# Machine-learning estimates for real and hypothetical materials (not calculations)

Calculations on Sc migration by the vacancy mechanism in YSc7Al24O48 (space group Pbcn) (charge: 2, path: the easiest) with ML-r²SCAN on a learned potential's paths yield a migration barrier of 2.71 eV.
With ML-r²SCAN+rVV10, we obtain for Li(110) on NaTaO3(001) (orthorhombic perovskite structure) (remark: this method failed a lab check) a work of separation W_sep of 1.48 J/m^2.
Calculations on Nb and Ti on each other's sites in TiNb12 (space group I4/mmm) (charge: 0) with ML-r²SCAN yield an antisite pair formation energy (nearby sites) of -0.12 eV.
Calculations on glassy Se₀.₇₉Si₀.₁₇Sb₀.₀₄ with an ML model of a learned potential yield a mass density ρ_m of 3.70 g/cc.
With ML-HSE, we obtain for the (331) surface of CdCr₂O₄ (space group Fd-3m, no. 227) (from the bulk band edges) a VBM depth below vacuum of 6.01 eV.
With ML-r²SCAN+rVV10, we obtain for ordered InSeBr₀.₅Cl₀.₅ (space group Pmm2, no. 25) a hole effective mass m_h* of 0.72 m_e.
With ML-r²SCAN+rVV10, we obtain for a single H ↔ C site swap in C₂₀H₁₈S₂ (space group Cmc2₁, no. 36) (charge: 0) an antisite pair formation energy (nearby sites) of 0.95 eV.
Calculations on a F self-interstitial in POF₃ (space group P2₁/c, no. 14) with ML-HSE (remark: further charges may be stable) yield a charge-state transition level (1+/0) referenced to the VBM of 1.47 eV.
Calculations on Rb₂Ag₂ZrTe₄ (space group C222, no. 21) with ML-HSE06+D3 yield a ΔE_f of -0.89 eV/atom.
With ML-HSE, we obtain for the (01-12) surface of rhombohedral HoOF (from the bulk band edges) (remark: 4f levels left out) a VBM depth below vacuum of 7.85 eV.
With ML-r²SCAN+rVV10 with HSE06 band edges, we obtain for Im-3m Cr(100) on P63/mmc InSe(0001) (remark: this method failed a lab check) an n-SBH of 0.72 eV.
Calculations on the rhenium diboride–gallium arsenide (110) interface with ML-r²SCAN with HSE06 band edges (remark: this method failed a lab check) yield an n-SBH of 0.41 eV.
Calculations on amorphous Bi66Ta34 oxide with ML-r²SCAN+rVV10 (remark: a learned potential made the glass) yield a material density of 8.47 g/cc.
Calculations on Y₂Cu₄Ir (space group C2/m, no. 12) with ML-GGA-PBEsol yield a ΔE_f of -0.33 eV/atom.
With ML-HSE, we obtain for the (0001) surface of Rb2K2CdSb2 (space group R-3m) (from the bulk band edges) a VBM depth below vacuum of 2.70 eV.
With ML-r²SCAN+rVV10 with HSE06 band edges, we obtain for a gold (111) contact to 1L-α-In₂Se₃ (tetrahedral indium down) (remark: this method failed a lab check) an n-SBH of 0.56 eV.
Calculations on silica covered by crystalline BaN with ML-r²SCAN (remark: a learned potential made the glass) yield an unrelaxed interfacial separation energy per unit area of 2.02 J/m^2.
Calculations on a face-centered cubic aluminum (100)/tetragonal niobium dioxide (100) Schottky contact with ML-r²SCAN+rVV10 with HSE06 band edges (remark: this method failed a lab check) yield an n-SBH of 0.41 eV.
Calculations on a Sn self-interstitial in ordered Sn₀.₅Ge₀.₅Se₀.₅S₀.₅ (space group P2₁/m, no. 11) with ML-HSE (remark: further charges may be stable) yield a charge-state transition level (1+/0) referenced to the VBM of 0.85 eV.
Calculations on Ag₂CoAsS₄ (space group C2, no. 5) with ML-HSE yield a predicted bandgap energy of 1.62 eV.
With ML-r²SCAN with HSE06 band edges, we obtain for the O vacancy in H₂₁C₂₄S₃BrO₈ (space group Cmmm, no. 65) (in the growth that favours it most) (remark: further charges may be stable) a formation energy for E_F in the middle of the band gap of 0.44 eV.
Calculations on Sr(O₂)₂ (space group P-1, no. 2) with ML-PBE0 yield a high-frequency dielectric constant ε_∞ of 2.55.
Calculations on the (110) surface of Ti₃ZnAl₂ (space group P4/mmm, no. 123) with ML-r²SCAN yield a work function φ of 4.14 eV.
Calculations on the lithium niobate (11−20)/thallium (0001) interface with ML-r²SCAN+rVV10 with HSE06 band edges yield an n-SBH of 0.58 eV.